{"formula": "Ti2VPt", "sg": "Ama2, No. 40", "case": "neutral Va_Pt, Pt-rich", "xc": "ML-r²SCAN", "defect formation energy [eV]": 5.07}
{"formula": "(-2 1 2)-oriented Mn3Fe3Ge4Ru8 surface", "sg": "P-1, No. 2", "xc": "ML-r²SCAN", "work function [eV]": 4.62}
{"formula": "(1 0 0)-oriented Tl2In4Ga4Se19 surface", "sg": "P-4, No. 81", "xc": "ML-r²SCAN", "ionization energy [eV]": 5.73}
{"formula": "V3P2", "sg": "Pnma, No. 62", "case": "neutral Va_V, V-rich", "xc": "ML-r²SCAN", "defect formation energy [eV]": 1.71}
{"formula": "YGaSe3", "sg": "P3m1, No. 156", "xc": "ML-r2SCAN+rVV10", "hole mass [m_e]": 0.98}
{"formula": "W17NO46", "sg": "Amm2", "xc": "ML-r²SCAN", "energy of formation [eV/atom]": -2.25}
{"formula": "Ba2PtP2", "sg": "C2/m, No. 12", "xc": "ML-r²SCAN", "plasma frequency [eV]": 2.35}
{"formula": "glassy Sb42As24Zn34", "xc": "ML-r2SCAN+rVV10", "remark": "a learned potential made the glass", "Young's modulus [GPa]": 45.2}
{"formula": "Ca2PoSi8O20", "sg": "I422", "case": "Po on Ca's site", "xc": "ML-HSE", "remark": "further charges may be stable", "transition level above valence band (+1/0) [eV]": 3.16}
{"formula": "MgZn2S3", "sg": "Imm2, No. 44", "case": "Li_Zn", "xc": "ML-HSE", "remark": "further charges may be stable", "transition level above valence band (+1/0) [eV]": 0.17}
{"formula": "Ca2ScNbO6", "sg": "C2/m, No. 12", "xc": "ML-r²SCAN", "electronic permittivity": 4.53}
{"formula": "film of Tl(0001) on HfSiO4(100) (zircon type)", "xc": "ML-r2SCAN+rVV10 with HSE06 band edges", "electron barrier [eV]": 2.10}